Predictions of a model fitted to DFT for materials that may not exist (not first-principles results).

Calculations on Cu₂BeSiSSe₃ (space group Pc, no. 7) (carriers: holes) with ML-HSE06 with spin-orbit coupling where it matters, averaged at 300 K, over all directions yield a mean hole mass in HSE06 of 0.71 mₑ. With ML-r2SCAN+rVV10, we obtain for Sr₂VS₄ (space group Pnn2, no. 34) a hole mass of 6.4 m_e.